| Compound | Symmetry | Case | Theory | Result |
|---|---|---|---|---|
| CeZr2Si | No. 63 | (100)-oriented surface | ML-RPBE | adsorption energy of CO by RPBE -2.7 eV |
| AlMg2Pt | No. 63 | (130)-oriented surface | an ML model of the study of adsorption in HSE06+D4 (starting from r2SCAN's structures) | adsorption energy of O by HSE06+D4 -2.0 eV |
| MgAg4Y | No. 12 | (001)-oriented surface | an ML model of the study of adsorption in HSE06 (starting from r2SCAN's structures) | adsorption energy of CO by HSE06 -0.7 eV |
| Sc2VRh5Ni2 | P4/mbm | (311) surface | an ML model of the study of adsorption in HSE06+D4 (starting from r2SCAN's structures) | adsorption energy of H2O by HSE06+D4 -1.1 eV |